Approximate values from a learned model for materials that may not exist.

[ML-r²SCAN] La4Sn7Sb6 (Im-3m): reflectance at a wavelength of 550 nm = 61.8 %
[ML-r²SCAN] BaPd₁₂Tc₆ (R3̄m, no. 166): reflectance at a wavelength of 550 nm = 60.0 %
[ML-r²SCAN] MgZr₄Al₈ (I4/mmm, no. 139): reflectance at a wavelength of 550 nm = 52.3 %
[ML-r²SCAN] BaAuGa₃ (Cmcm, no. 63): reflectance at a wavelength of 550 nm = 54.9 %
[ML-r2SCAN+rVV10] YScAsTe (R3m, no. 160): reflectance at a wavelength of 550 nm = 33.0 %
[ML-r²SCAN] RhPt₄ (I4/m, no. 87): reflectance at a wavelength of 550 nm = 76.4 %
[ML-r²SCAN] LaCu₃Si₂ (P6/mmm, no. 191): reflectance at a wavelength of 550 nm = 52.5 %
[ML-r²SCAN] PaHf₃S₆ (C2/m, no. 12): reflectance at a wavelength of 550 nm = 24.7 %
[ML-r²SCAN] Sc4Mg2CuAu (R-3m): reflectance at a wavelength of 550 nm = 48.7 %
[ML-r²SCAN] Ba₇Al₂₁Cu₈PtRh₁₄ (Cmcm, no. 63): reflectance at a wavelength of 550 nm = 51.3 %
[ML-r²SCAN] Sr₂Ag₃P₄ (Ibam, no. 72): reflectance at a wavelength of 550 nm = 33.6 %
[ML-r²SCAN] TiMnCoGe (F-43m): reflectance at a wavelength of 550 nm = 57.1 %
[ML-r²SCAN] Co₄CuC₄ (I4/m, no. 87): reflectance at a wavelength of 550 nm = 53.8 %
[ML-r²SCAN] La₂Ir (Fm3̄m, no. 225): reflectance at a wavelength of 550 nm = 40.8 %
[ML-r²SCAN] Zr₄Ni (I4/m, no. 87): reflectance at a wavelength of 550 nm = 58.1 %
[ML-r²SCAN] TiMnSi₄ (C2/m, no. 12): reflectance at a wavelength of 550 nm = 47.1 %
[ML-r²SCAN] Sc₇Pt₂Te₂ (Imm2, no. 44): reflectance at a wavelength of 550 nm = 39.4 %
[ML-r²SCAN] Pt₂Cu₉Zn (P4/mmm, no. 123): reflectance at a wavelength of 550 nm = 64.7 %
[ML-r²SCAN] Au3Tl (Pm-3m): reflectance at a wavelength of 550 nm = 62.4 %
[ML-r²SCAN] La3PtAg3Ge2 (P-62m): reflectance at a wavelength of 550 nm = 49.8 %
[ML-r²SCAN] Ti₁₃Si₃ (Pm3̄m, no. 221): reflectance at a wavelength of 550 nm = 52.8 %
[ML-r²SCAN] ScZrMnAg (I4̄m2, no. 119): reflectance at a wavelength of 550 nm = 50.2 %
[ML-r²SCAN] Ca₃Al₄Zn₄Mo₂Ru₅ (P2/m, no. 10): reflectance at a wavelength of 550 nm = 54.9 %
[ML-r²SCAN] Ti5B8C (R-3m): reflectance at a wavelength of 550 nm = 52.0 %
[ML-r²SCAN] Cu₇AuTe₂ (Pnma, no. 62): reflectance at a wavelength of 550 nm = 52.1 %
[ML-r²SCAN] Y4CuS3 (Cmmm): reflectance at a wavelength of 550 nm = 41.1 %
[ML-r²SCAN] BiIrZn2 (Pnma): reflectance at a wavelength of 550 nm = 50.2 %
[ML-r²SCAN] Mg₂Mo₂Ga₃ (C2/m, no. 12): reflectance at a wavelength of 550 nm = 48.2 %
[ML-r²SCAN] CaLa2Sn2 (P4/mbm): reflectance at a wavelength of 550 nm = 47.9 %
[ML-r²SCAN] ZnAs₂Rh₃Au₃ (P2/m, no. 10): reflectance at a wavelength of 550 nm = 53.0 %
[ML-r²SCAN] Sc₂Co₃Ga₉ (Cmcm, no. 63): reflectance at a wavelength of 550 nm = 53.3 %
[ML-r²SCAN] Ba₆Sr₃Ga₄P₈Ru₆ (P1̄, no. 2): reflectance at a wavelength of 550 nm = 39.5 %